Estimates, from a fitted model

Columns: ML-estimated melting point [kelvins]; ML-estimated bulk modulus [GPa]
cerium monocarbide is 2133, 88
BaSnGa$_2$S$_6$ is 1281, 38.1
Ba$_{12}$Ho is 942, 9.9
Co$_2$Ni is 1656, 191
Bi$_2$Ir$_3$S$_4$Te is 1394, 91
lutetium bromide is 1227, 17.7
Fe2OF2 (C2/m) is 1393, 113
GdO4 is 1285, 83
CeIr is 1800, 109
MgNb is 1514, 83
Cs3Ba3Cr2I9Cl6 is 854, 15.5
PS$_2$ is 659, 13.0
NaAl3H10 is 579, 25.5
IrMn$_2$ is 1940, 167
Cs$_2$MoBr$_6$ is 844, 12.2
Ca$_3$Ho$_3$S$_4$BrCl$_6$ is 1279, 37.4
nickel chlorate is 584, 28.1
NCl3 is 192, 6.8
Hg$_3$Sb$_2$F$_{12}$ is 597, 36.5
Cs2MnSBr8 is 641, 12.2
Ta$_2$O$_3$ is 2340, 181
K$_3$Zr$_2$AsSe$_{11}$ is 983, 22.3
K2LaI5 is 818, 13.7
indium(III) chloride is 681, 13.4